Estimates only: a machine-learned model predicted what each named method would give, and no value below is a calculation or measurement. Some random noise has been added.

[estimated r2SCAN] The relaxed separation energy per unit area for the Ag(001)/rhombohedral MoB2-type MoB2(10-14) interface with 4.3 O atoms per square nanometre (remark: not checked against measurements) is about 0.9 J/m2.
Our estimated HSE06 estimate of the defect-defect binding energy for a defect pair in zinc-blende InP with Li substituting for In next to one Pd atom in an interstitial position (remark: all defects neutral) is 1.2 eV.
Method: estimated r2SCAN; property: interfacial dopant segregation energy; structure: the P-on-Si substitution where TiIr meets Si(001) (remark: an idealized interface); value: -0.6 eV.
Method: estimated r2SCAN; property: minimum segregation energy (interface minus semiconductor interior, at the most favourable site); structure: a single Ru interstitial at the interface of Si(111) with an overlayer of NbGe2 (CrSi2 type) (remark: an idealized interface); value: -2.15 eV.
For a system consisting of alpha-FeSi2 on Si(001) with an extra B atom between lattice sites at the interface (remark: an idealized interface), the estimated r2SCAN best-site segregation energy is -3.48 eV.
In estimated HSE06, the neutral binding energy (referenced to the two isolated neutral defects, positive if pairing is favoured) associated with a single N interstitial and one Au atom in place of a host Ge atom side by side in SiGe (F-43m) is 0.9 eV.
[estimated HSE06] The neutral complex binding energy for a single B interstitial adjacent to Be occupying one Si site in SiGe (F-43m) is 2.0 eV.
The estimated r2SCAN value of the segregation energy per dopant atom for the TiPt3/Si(111) interface with Ge on a host lattice site (remark: an idealized interface) is -0.2 eV.
The estimated HSE06 result for the trap binding energy (last interstitial only, all species neutral, positive if trapped) of one W atom in an interstitial position attached to a dopant-vacancy complex of composition BeV in Si is 3.3 eV.
The estimated HSE06 functional places the neutral-pair binding energy for an interstitial Al atom with the Be-on-Ge substitution as its nearest neighbour in SiGe, ordered as zinc blende (the real alloy is random) at 2.12 eV.
Here the attachment energy (one extra neutral interstitial joining a neutral cluster, positive if bound) for the complex formed when F at an interstitial site joins a single Mg4V defect in silicon is given by estimated HSE06 as 4.42 eV.
For the interfacial dopant segregation energy of interstitial Hf placed at the amorphous Lu2O3-on-Ge(001) interface (remark: an idealized interface; a learned potential made the glass), estimated r2SCAN yields about -6.15 eV.
Here the solute segregation energy (energy with the dopant at its preferred interface site less that with it in the semiconductor) for the Co_i defect at the Si(111) face beneath a layer of Y3Ge5 (AlB2 type with ordered vacancies) (remark: an idealized interface) is given by estimated r2SCAN as -1.6 eV.
